# Predictions of a model fitted to DFT for materials that may not exist

a Zr2Ce3O10(010) slab (Cmm2) was studied in ML-r2SCAN, where its surface energy equals 1.01 J/m2.
Within ML-r2SCAN, a LaMn3V4O12(11-2) slab (Cm) is found to have a surface energy of 1.25 J/m2.